Approximate values from a learned model for materials that may not exist (not simulated directly):

At the ML-HSE06 + SOC level, an AlAs/In0.125Ga0.875As0.8125Sb0.1875 heterostructure on a (001) InP substrate (remark: this method failed a lab check) shows a VBO (AlAs relative to In0.125Ga0.875As0.8125Sb0.1875) of -0.66 eV.
According to ML-DFT (r2SCAN), an amorphous SiO2/HfO2 gate stack with 75% Y–25% P oxide dipole layer (remark: a learned potential made the glass; this method failed a lab check; the HfO2 is largely crystalline) has a gate threshold voltage shift of -0.345 V.